Estimated by a model fitted to DFT

Compound & Theory & Remark & Work of separation [J/m²] \\
\hline
Fd-3m Ge(111) on I41/a SrMoO4(101) & ML-estimated r²SCAN+rVV10 & - & 0.6 \\
cubic PdCu$_3$(111)/zinc-blende aluminum antimonide (100) stack & ML-estimated r²SCAN+rVV10 & this method failed a lab check: work of separation & 2 \\
tetragonal bismuth oxytelluride (101)/tetragonal SrAu$_2$O$_4$(110) stack & ML-estimated r²SCAN+rVV10 & - & 1.7 \\
hexagonal SrPd$_5$(0001)/cubic ZrRh$_3$(100) stack & ML-estimated r²SCAN+rVV10 & - & 4.4 \\
cubic iron(110)/rutile ruthenium dioxide (110) stack & ML-estimated r²SCAN+rVV10 & - & 3.4 \\
tetragonal CoPt(100)/tetragonal Nb$_3$B$_2$(110) stack & ML-estimated r²SCAN+rVV10 & - & 5 \\
bcc tungsten(111)/cubic zirconium dodecaboride (100) stack & ML-estimated r²SCAN+rVV10 & - & 5 \\
Pnma Ni2Ge(100) on Pm-3m YMg(110) & ML-estimated r²SCAN+rVV10 & - & 2.9 \\
hexagonal cadmium(10$\bar{1}$1)/cuprite cuprous oxide (110) stack & ML-estimated r²SCAN+rVV10 & this method failed a lab check: work of separation & 1.6 \\
tantalum nitride (11$\bar{2}$0) [P$\bar{6}$2m]/cubic zinc sulfide (110) stack & ML-estimated r²SCAN+rVV10 & this method failed a lab check: work of separation & 0.4 \\
tetragonal Ta$_2$Se(001)/trigonal SrZn$_2$P$_2$(0001) stack & ML-estimated r²SCAN+rVV10 & this method failed a lab check: work of separation & 0.6 \\
cubic trimolybdenum silicide (100)/cubic trivanadium silicide (110) stack & ML-estimated r²SCAN+rVV10 & - & 5.4 \\
Im-3m W(110) on Fd-3m ZrW2(111) & ML-estimated r²SCAN+rVV10 & - & 6.4 \\
rhombohedral trinickel diselenide (10$\bar{1}$1)/orthorhombic aluminum tantalate (010) stack & ML-estimated r²SCAN+rVV10 & this method failed a lab check: work of separation & 0.5 \\
tetragonal pentaniobium trisilicide (110)/cubic beryllium selenide (100) stack & ML-estimated r²SCAN+rVV10 & this method failed a lab check: work of separation & 2 \\
tetragonal tin dioxide (100)/cubic thallium hexachloroplatinate (100) stack & ML-estimated r²SCAN+rVV10 & - & 0.3 \\
P6422 TaSi2(0001) on P4/mmm CuAu(110) & ML-estimated r²SCAN+rVV10 & - & 3.1 \\
rhenium(0001) on a nickel disilicide (110) substrate & ML-estimated r²SCAN+rVV10 & this method has passed no lab check, and failed one on pairs that react & 4.1 \\
I4/mmm TiGa3(001) on Pm-3m Ti3AlC(100) & ML-estimated r²SCAN+rVV10 & - & 3.2 \\
cubic rubidium bromide (110)/perovskite lanthanum lutetium oxide (100) stack & ML-estimated r²SCAN+rVV10 & - & 0.5 \\
hexagonal Ta$_5$N$_6$(0001)/cubic MgAu(111) stack & ML-estimated r²SCAN+rVV10 & - & 2.1 \\
trigonal MgBe$_2$N$_2$(0001)/tetragonal yttrium phosphate (110) stack & ML-estimated r²SCAN+rVV10 & - & 0.9 \\
trigonal silver subfluoride (01$\bar{1}$1)/hexagonal gallium(II) sulfide (0001) stack & ML-estimated r²SCAN+rVV10 & this method failed a lab check: work of separation & 0.5 \\
cubic lutetium monosulfide (100)/bcc tantalum(110) stack & ML-estimated r²SCAN+rVV10 & - & 2.5 \\